Learned estimates of DFT results for materials that may not exist (not calculations)

According to ML-r²SCAN, aluminum phosphide (110) covered by RhSb has an areal energy density of the interface of 0.8 J m⁻². At the ML-r²SCAN level, aluminum antimonide (110) covered by HfGe shows an areal energy density of the interface of 1.0 J m⁻². According to ML-r²SCAN, Ga2AsP(001) covered by osmium diboride has an areal energy density of the interface of 1.7 J m⁻². According to ML-r²SCAN, aluminum nitride (000-1) covered by Mg2Au has an areal energy density of the interface of 1.6 J m⁻². At the ML-r²SCAN level, ScGe on AlP(001) shows an areal energy density of the interface of 0.0 J m⁻². At the ML-r²SCAN level, α-Ga2O3(0001) covered by Gd3Si5 shows an areal energy density of the interface of -3.7 J m⁻². At the ML-r²SCAN level, CdZnTe2(001) covered by dinickel silicide shows an areal energy density of the interface of 1.5 J m⁻². At the ML-r²SCAN level, InGaP2(001) covered by PtSb shows an areal energy density of the interface of 0.6 J m⁻².